- a-Te-Se-Ge-Sn (41 at.% Se, 10 at.% Ge and 6 at.% Sn, balance Te): ML-r2SCAN+rVV10 (remark: a learned potential made the glass) dens. 5.07 g/cm³
- amorphous Te69Se31: ML-r2SCAN+rVV10 (remark: a learned potential made the glass) dens. 5.42 g/cm³
- a-(Sn0.91Zr0.09)O2: ML-r2SCAN+rVV10 (remark: a learned potential made the glass) dens. 6.45 g/cm³
- a-La39.7Zr3.9O34.4N22: ML-r2SCAN+rVV10 (remark: a learned potential made the glass) dens. 6.02 g/cm³
- amorphous Al63Mo30Ta7 oxide: ML-r2SCAN+rVV10 (remark: a learned potential made the glass) dens. 4.50 g/cm³
- a-Ge-S-Te-As (28 at.% S, 24 at.% Te and 10 at.% As, balance Ge): ML-r2SCAN+rVV10 (remark: a learned potential made the glass) dens. 4.42 g/cm³
- amorphous Si96Ti4 oxide: ML-r2SCAN+rVV10 (remark: a learned potential made the glass) dens. 2.24 g/cm³
- amorphous La93Al7 oxide: ML-r2SCAN+rVV10 (remark: a learned potential made the glass) dens. 6.07 g/cm³
- a-Se-Sb (35 at.% Sb, balance Se): ML-r2SCAN+rVV10 (remark: a learned potential made the glass) dens. 5.16 g/cm³
- amorphous Hf42Si29Pb19Al10 oxide: ML-r2SCAN+rVV10 (remark: a learned potential made the glass) dens. 6.64 g/cm³
- amorphous yttrium tellurium hafnium oxide (Y0.53Te0.33Hf0.14O1.735): ML-r2SCAN+rVV10 (remark: a learned potential made the glass) dens. 5.90 g/cm³
- amorphous indium gallium zinc hafnium oxide (In0.49Ga0.32Zn0.13Hf0.06O1.465): ML-r2SCAN+rVV10 (remark: a learned potential made the glass) dens. 6.47 g/cm³
- amorphous aluminum silicon barium calcium oxide (Al0.56Si0.21Ba0.12Ca0.11O1.49): ML-r2SCAN+rVV10 (remark: a learned potential made the glass) dens. 3.22 g/cm³
- a-Ba-Ge-K-S (41 at.% Ge, 11 at.% K and 6 at.% S, balance Ba): ML-r2SCAN+rVV10 (remark: a learned potential made the glass) dens. 4.65 g/cm³
- amorphous strontium silicon titanium oxide (Sr0.62Si0.24Ti0.14O1.38): ML-r2SCAN+rVV10 (remark: a learned potential made the glass) dens. 4.03 g/cm³
- Co-P-Y-W amorphous alloy (6 at.% P, 5 at.% Y and 5 at.% W, balance Co): ML-DFT-r2SCAN (remark: a learned potential made the glass) dens. 8.98 g/cm³
- amorphous tin gallium silicon oxide (Sn0.39Ga0.37Si0.24O1.815): ML-r2SCAN+rVV10 (remark: a learned potential made the glass) dens. 5.04 g/cm³
- Ti-Ni-Al amorphous alloy (23 at.% Ni and 17 at.% Al, balance Ti): ML-DFT-r2SCAN (remark: a learned potential made the glass) dens. 5.11 g/cm³
- amorphous hafnium zirconium lanthanum oxide (Hf0.71Zr0.21La0.08O1.96): ML-r2SCAN+rVV10 (remark: a learned potential made the glass) dens. 8.38 g/cm³
- amorphous niobium hafnium titanium oxide (Nb0.49Hf0.3Ti0.21O2.245): ML-r2SCAN+rVV10 (remark: a learned potential made the glass) dens. 5.65 g/cm³
- a-S-Ag-As (22 at.% Ag and 9 at.% As, balance S): ML-r2SCAN+rVV10 (remark: a learned potential made the glass) dens. 3.89 g/cm³
- amorphous tantalum silicon hafnium zirconium oxide (Ta0.51Si0.28Hf0.15Zr0.06O2.255): ML-r2SCAN+rVV10 (remark: a learned potential made the glass) dens. 6.15 g/cm³
- amorphous zirconium tellurium niobium titanium oxide (Zr0.5Te0.27Nb0.12Ti0.11O2.06): ML-r2SCAN+rVV10 (remark: a learned potential made the glass) dens. 5.15 g/cm³
- a-Te-Se-Nb (18 at.% Se and 9 at.% Nb, balance Te): ML-r2SCAN+rVV10 (remark: a learned potential made the glass) dens. 5.46 g/cm³